Estimates, from a fitted model

Columns: ML-estimated band gap [electron volts]; ML-estimated formation enthalpy [eV/atom]; ML-estimated volume modulus [GPa]; ML-estimated mean atomic volume [Å³/atom]
Y4AlSbS9 is 2.14 -1.8 64 22
BiTlRb2Cl6 is 2.65 -1.5 18 34
Zn2BeSi3P6 is 2.12 -0.43 100 18.2
Cs2NaGd0.04Y0.96I6 is 3.73 -1.7 13 45
Lu0.98Eu0.02PO4 is 8.69 -3.4 170 11.6
Hg2ZnTe3 is 0.35 -0.29 44 32
TaGaLi4O6 is 4.80 -2.6 110 9.3
Cu2ZrS3F2 is 1.86 -1.6 62 16.2
Zn0.91Mn0.09O is 3.31 -1.8 140 12.1
Sn2SbS1.51Se0.49I3 is 1.55 -0.39 21 33
monoclinic K3Ce0.04Y0.96P2O8 [P2_1/m] is 7.86 -3.0 55 14.6
CdDyKTe3 is 1.77 -1.2 22 34
AlGa0.99Au0.01O3 is 5.91 -2.9 220 9.4
RuZnLa2O6 is 0.88 -2.7 160 12.5
Sr2As2Ir8S17 is 1.17 -0.69 100 18.5
Al0.71Au1.29O3 is 2.27 -1.3 170 11.1
K0.2Cs0.8Ag2PS4 is 3.01 -0.62 38 24
Tm4Te3O4 is 1.27 -2.9 80 19.6
AgAlCaF6 is 6.18 -3.4 68 13.0
KCdCO2.99S0.01F is 5.21 -1.9 61 14.4
Zr3La2BaO10 is 4.89 -3.8 140 14.6
Rb2CuMo2O6 is 1.69 -1.9 36 17.2
Lu0.97Eu0.03PO4 is 8.65 -3.4 170 11.6
BeSe0.7S0.3 is 3.94 -1.0 90 16.2